Estimated by a model fitted to DFT

Formula; Space group; System; Theory; Remark; Result
hexagonal La2O3; P-3m1; Te on O's site next to a vacancy of O; ML-HSE06; -; pairing energy (energy cost of separating the pair) for Te_O⁰ + v_O²⁺ -> (Te_O-v_O)²⁺ 1.16 eV
alpha-quartz SiO2; P3221; vacancy of Si next to interstitial vanadium (V, which isn't a vacancy); surrogate HSE06; -; pairing energy (energy cost of separating the pair) for v_Si³⁻ + vanadiumᵢ⁺ -> (v_Si-vanadiumᵢ)²⁻ 6.54 eV
rhombohedral AlLaO₃; R3̄c, no. 167; defect pair of La-site Fe and a missing Al atom (Fe_La–v_Al); ML-predicted HSE06; shallow levels aren't counted; trap level Et − Ev (2+/+) 0.49 eV
monoclinic ZrO2; P21/c; Ag on Zr's site next to W on Zr's site; estimated HSE06; shallow levels aren't counted; trap depth Ec − Et (+/0) 3.94 eV
c-Si; -; defect pair of Se at a substitutional site and Ti at a substitutional site (Se_Si–Ti_Si); surrogate HSE06; -; pairing energy (energy cost of separating the pair) for Se_Si⁰ + Ti_Si⁰ -> (Se_Si-Ti_Si)⁰ 0.78 eV
monoclinic HfO2; P21/c; Re on Hf's site next to Ta on Hf's site; ML-HSE06; shallow levels aren't counted; trap level Et − Ev (4+/3+) 1.72 eV
rutile TiO₂; -; defect pair of Ti-site Sc and a missing Ti atom (Sc_Ti–v_Ti); surrogate HSE06; -; pairing energy (energy cost of separating the pair) for neutral defects 0.36 eV
zincblende Si₀.₅Ge₀.₅; F4̄3m, no. 216; defect pair of Ge-site B and a Cr interstitial defect (B_Ge–Crᵢ), ordered alloy structure; surrogate HSE06; -; pairing energy (energy cost of separating the pair) for neutral defects 1.34 eV
zincblende BN; -; Auᵢ diffusion, q = 0; surrogate r2SCAN; -; migration barrier 1.19 eV
LiTaO3; R3c; Sn migration by the interstitial mechanism, rhombohedral, charge +4; surrogate r2SCAN; -; migration barrier 2.96 eV
alpha-Al2O3; R-3c; Be on Al's site next to Sr on Al's site; ML-estimated HSE06; shallow levels aren't counted; trap level Et − Ev (2+/+) 0.39 eV
4H-SiC; P6₃mc, no. 186; defect pair of C-site Se and a Be interstitial defect (Se_C–Beᵢ); ML-estimated HSE06; -; pairing energy (energy cost of separating the pair) for Fermi level in the middle of the gap -0.39 eV
zincblende CdTe; F4̄3m, no. 216; defect pair of Cd-site As and Te-site I (As_Cd–I_Te); ML-predicted HSE06; shallow levels aren't counted; trap level Et − Ev (2+/0) 0.76 eV
α-GaN; -; defect pair of Ga-site Cd and Ga-site Ti (Cd_Ga–Ti_Ga); surrogate HSE06; shallow levels aren't counted; trap level Et − Ev (+/0) 0.06 eV
AlN; P63mc; Mo migration by the interstitial mechanism, wurtzite, charge 0; estimated HSE06; -; migration barrier 2.39 eV
zincblende InP; -; Mnᵢ diffusion, q = +1; estimated HSE06; -; migration barrier 0.64 eV